Estimated by a model fitted to DFT

| formula | functional | remark | ideal work of separation [J m-2] |
|---|---|---|---|
| P63/mmc AlTi4N3(0001) on R-3m CaGa2As2(10-14) | ML-predicted r2SCAN+rVV10 | this method failed a lab check: work of separation | 2.55 |
| AgMg(110)/RuSi(110) | ML-predicted r2SCAN+rVV10 | this method has passed no lab check, and failed one on pairs that react | 2.53 |
| Pnma SrCaGe(100) on Pnma Ca2Ge(100) | ML-predicted r2SCAN+rVV10 | - | 1.53 |
| Cmcm Hf3AlN(010) on I41md TaAs(001) | ML-predicted r2SCAN+rVV10 | - | 4.72 |
| YNbO4(010) deposited on Te(10-10) | ML-predicted r2SCAN+rVV10 | - | 0.23 |
| TmIn3(100) deposited on PdCoO2(0001) | ML-predicted r2SCAN+rVV10 | - | 4.27 |
| Pmmn Cu3Sn(100) on P-3m1 ZrTe2(0001) | ML-predicted r2SCAN+rVV10 | - | 0.51 |
| TmMg(100) deposited on Gd2BiO2(001) | ML-predicted r2SCAN+rVV10 | - | 3.18 |
| Ti(10-10) deposited on Mo2B(001) | ML-predicted r2SCAN+rVV10 | - | 5.17 |
| SrPd5(10-10) deposited on hexagonal ZnS(10-10) [4H polytype] | ML-predicted r2SCAN+rVV10 | this method failed a lab check: work of separation | 1.49 |
| Nb(110)/Ni2Si(100) | ML-predicted r2SCAN+rVV10 | this method has passed no lab check, and failed one on pairs that react | 4.15 |
| RhSi(100) deposited on ThO2(111) | ML-predicted r2SCAN+rVV10 | this method failed a lab check: work of separation | 1.14 |
| SnO(001) deposited on CaZrO3(100) | ML-predicted r2SCAN+rVV10 | - | 0.46 |
| WC(11-20) deposited on NbAs(001) | ML-predicted r2SCAN+rVV10 | - | 4.77 |
| RuAl(110)/MoN(10−10) | ML-predicted r2SCAN+rVV10 | this method has passed no lab check, and failed one on pairs that react | 3.26 |
| ZrH2(112) deposited on Pd2Si(10-10) | ML-predicted r2SCAN+rVV10 | - | 2.73 |
| α-W(100) deposited on Pa(101) | ML-predicted r2SCAN+rVV10 | - | 5.6 |
| Ca(001)/TaN-terminated ε-TaN-type TaN(11−21) | ML-predicted r2SCAN+rVV10 | this method has passed no lab check, and failed one on pairs that react | 1.95 |
| CdTe(100) deposited on SiC2N4(110) | ML-predicted r2SCAN+rVV10 | - | 0.27 |
| Au(110) deposited on Zr5Si3(10-11) | ML-predicted r2SCAN+rVV10 | - | 3.55 |
| Ni3Si(111) deposited on PtSe2(0001) | ML-predicted r2SCAN+rVV10 | - | 1.45 |
| P21/m Ir4Si5(001) on Pnma Nb2C(011) | ML-predicted r2SCAN+rVV10 | - | 3.53 |
| Pt3Sn(111)/Al-terminated V2AlC(0001) | ML-predicted r2SCAN+rVV10 | this method has passed no lab check, and failed one on pairs that react | 4.08 |
| Au(111) on VN(110) (rock salt structure) | ML-predicted r2SCAN+rVV10 | this method has passed no lab check, and failed one on pairs that react | 2.08 |